Surrogate-model predictions for possibly hypothetical materials

| crystal | symmetry | case | theory | remark | result |
|---|---|---|---|---|---|
| Mg-Au-Zn compound Mg2Au3Zn4 | C2/m | - | ML-r²SCAN | - | G 27.9 GPa |
| Ca3SSe2 | Cc | - | ML-r²SCAN | - | r2SCAN high-frequency relative permittivity 3.73 |
| non-crystalline GaTeSe (atomic ratio Ga:Te:Se = 20:53:27) | - | - | an ML model of a learned potential | - | volumetric mass density 5.21 g/cm³ |
| As2CsO6Ta | Pmn21 | W-for-Ta substitution | ML-HSE06 | further charges may be stable | (+1/0) charge transition level above the VBM 2.96 eV |